Estimates, from a fitted model

# ML-estimated band gap [electron volts]; ML-estimated bulk modulus B [gigapascals]; ML-estimated static dielectric constant; ML-estimated formation enthalpy [eV per atom]
Sb1.985Ni0.015O3 = 3.18, 28.6, 13, -1.46
Tb3O4 = 4.10, 142, 15, -3.84